formula & symmetry & functional & elastic constant (C12) [GPa] \\
\hline
cubic CaY$_{7}$Bi$_{8}$ & Fm$\bar{3}$m, #225 & ML-r²SCAN & 22 \\